Within ML-r²SCAN, V6Mo5Ni in Immm is found to have a cohesive energy of 5.21 eV/atom.

Within ML-r²SCAN+rVV10, Nb3PTe3 in P6_3/m is found to have a longitudinal sound speed of 4.52 km/s.

Within ML-r²SCAN, Mn4SbO in C2/m is found to have a resistivity times mean free path along best axis of 19.7 ×10⁻¹⁶ Ω m².

Co3Ta2Y in P4/mmm was studied in ML-r²SCAN, where its reflectance (450 nm) equals 50.4 %.

Within ML-r²SCAN, RaSrPt2S4 in P-1 is found to have an electron density of states mass of 1.12 m_e.

Within ML-r²SCAN, La2Si4GaSn3 in P-4m2 is found to have an absorption of a small sphere in water (400 to 700 nm) of 11.2 μm²/μm³.

Within ML-r²SCAN+U and HSE06, Ag2AsTaO6 in R3 is found to have a highest polar longitudinal frequency of 768 cm-1.

Ti3Y2Sc in P-62m was studied in ML-r²SCAN, where its reflectance (550 nm) equals 55.7 %.